Surrogate-model predictions

surrogate HSE gives the Pd(Si)–F(i) complex in 4H-SiC a pairing energy (Pd(Si)^{-} + F(i)^{-} → (Pd(Si)–F(i))^{2-}, positive = bound) of 0.01 eV. ML-HSE predicts that the F(O)–Te(O) complex in θ-Al2O3 (remark: shallow levels aren't counted) has a charge-state transition level (2+/+) referenced to the VBM of 1.23 eV.